# Surrogate-model predictions (not simulated directly)

When orthorhombic Si$_6$AsTe$_3$Se$_2$ in Fmmm is calculated with ML-r2SCAN+rVV10, the reflectance (450 nm) is 52.0 %. When rhombohedral Y$_8$C$_3$Te$_4$S in R-3m is calculated with ML-r2SCAN, the reflectance (450 nm) is 29.9 %. We ran ML-r2SCAN on Sc3Mn3CoTe2 in P2 and found that its reflectance (450 nm) is 44.0 %. We ran ML-r2SCAN on Ba3In2Ge9 in Immm and found that its reflectance (450 nm) is 57.6 %. We ran ML-r2SCAN on orthorhombic Ca$_3$PdIn$_3$Ge$_2$ in Amm2 and found that its reflectance (450 nm) is 53.4 %. When monoclinic Mn$_8$Cr$_{10}$Ge$_3$Ir$_{12}$Pt$_{15}$ in C2/m is calculated with ML-r2SCAN, the reflectance (450 nm) is 58.5 %. We ran ML-r2SCAN on monoclinic Ba$_2$Ca$_2$LaGa$_4$ in C2 and found that its reflectance (450 nm) is 51.2 %. When tetragonal La$_2$Zr in I4/mmm is calculated with ML-r2SCAN, the reflectance (450 nm) is 66.8 %. When monoclinic V$_2$PdSe$_4$S$_2$ in C2/m is calculated with ML-r2SCAN+rVV10, the reflectance (450 nm) is 42.5 %. We ran ML-r2SCAN on monoclinic Y$_3$Mg$_4$Sc$_3$Ga$_6$Pd$_2$ in P2/m and found that its reflectance (450 nm) is 48.4 %. We ran ML-r2SCAN+rVV10 on rhombohedral La$_3$Sn$_5$Se$_8$ in R-3m and found that its reflectance (450 nm) is 45.4 %. When Sr6Cd7 in R-3m is calculated with ML-r2SCAN, the reflectance (450 nm) is 58.2 %.